Task: estimate the ML-r2SCAN+rVV10 with HSE06 band edges result for Ag(001)/ZnAl2O4(001).
Answer: electron barrier 2.3 eV

Q: What does ML-r2SCAN+U give for the Nb_Mo + Mo_Nb antisite pair in NbMoO4 (space group Cmmm) (charge: 0)?
A: The energy to exchange two nearby atoms is 0.8 eV.

Task: estimate the ML-r2SCAN with HSE06 band edges result for V(O) in BaB2O4 (BBO) (space group Pbcn) (remark: further charges may be stable).
Answer: transition level above valence band (0/-1) 6.3 eV

Task: estimate the ML-r2SCAN+rVV10 with HSE06 band edges result for Im-3m Na(110) on P-4m2 InGaP2(001) [zincblende (100)] (remark: this method failed a lab check).
Answer: electron barrier 0.8 eV

Task: estimate the ML-r2SCAN+rVV10 result for I4_1/amd Sn(110) deposited on P4/mmm BaNb7O9(001) (remark: this method failed a lab check).
Answer: work of separation 1.0 J/m²

Task: estimate the ML-r2SCAN+rVV10 result for amorphous N76B24 oxide (remark: a learned potential made the glass).
Answer: formation energy -1.3 eV/atom

Q: What does ML-HSE06+SOC give for an In0.5625Ga0.4375As0.875P0.125/InxAl1−xAs (x = 0.4375) heterostructure (substrate: InP(001)) (remark: this method failed a lab check)?
A: The electron barrier from the first layer into the second is 0.6 eV.

Q: What does ML-HSE06 give for RbTlSnF6 (space group P-31c)?
A: The electronic permittivity is 2.1.

Task: estimate the ML-r2SCAN with HSE06 band edges result for As(O) in SrNb2O4 (space group Pbcm) (remark: further charges may be stable).
Answer: transition level above valence band (0/-1) 0.2 eV

Q: What does ML-r²SCAN give for LaAl3 (lanthanum trialuminide) (space group R-3m)?
A: The shear modulus is 47 GPa.

Q: What does ML-r2SCAN+rVV10 give for double-layer ThNi2Te2 (remark: this method failed a lab check)?
A: The work of separation is 0.35 J/m².

Task: estimate the ML-r²SCAN result for Cu2AgCs2 (space group P4/mbm).
Answer: predicted band gap 0.0 eV

Q: What does an ML model of the study of adsorption in HSE06+D4 (starting from r2SCAN's structures) give for the (210) surface of CrAgAl2 (space group Pmma)?
A: The adsorption energy of OH by HSE06+D4 is -1.1 eV.

Q: What does ML-HSE06+SOC give for ZnSe/Si0.40625Ge0.59375 on Si0.375Ge0.625(001) (remark: this method failed a lab check)?
A: The electron barrier from the first layer into the second is -0.1 eV.

Q: What does an ML model of the study of adsorption in HSE06 (starting from r2SCAN's structures) give for the (001) surface of Ga4Sb2O9 (space group Pbam)?
A: The adsorption energy of H by HSE06 is 1.0 eV.

Q: What does ML-r²SCAN give for Y3Si5 on GaN(10-10)?
A: The interface energy is 0.3 J/m².